| Formula | Theory | Remark | Static dielectric constant ε0 |
|---|---|---|---|
| non-crystalline TiTaOx (Ti:Ta = 68:32) | ML-r²SCAN | a learned potential made the glass | 26.4 |
| non-crystalline SnGeAlOx (Sn:Ge:Al = 70:23:7) | ML-r²SCAN | a learned potential made the glass | 13.1 |